InRuF6 (space group R-3) was studied in ML-HSE06, where its estimated band-gap energy equals 2.68 eV.
Within ML-HSE06, Li6TaAs17O48 (space group C2) is found to have an estimated band-gap energy of 3.59 eV.